# Learned estimates of DFT results (not simulated directly)

When the ScO(OH)2 bilayer is calculated with ML-r2SCAN+rVV10 (remark: this method failed a lab check), the work of separation is 0.75 J m-2.

When Br on S's site in Bi4NiS7 in C2/m (in the growth that favours it most) is calculated with ML-r2SCAN+rVV10 with HSE06 band edges (remark: further charges may be stable), the E_form (EF at midgap) is 0.1 eV.

We ran ML-r2SCAN on Pd6Hf5Re in Immm, no. 71 and found that its formation energy per atom is -0.6 eV/atom.

We ran ML-r2SCAN with HSE06 band edges on the point defect Tb_{Zn} in Ga3ZnON3 in P1, no. 1 (remark: further charges may be stable; 4f levels left out) and found that its (+/0) charge transition level above the VBM is 2.6 eV.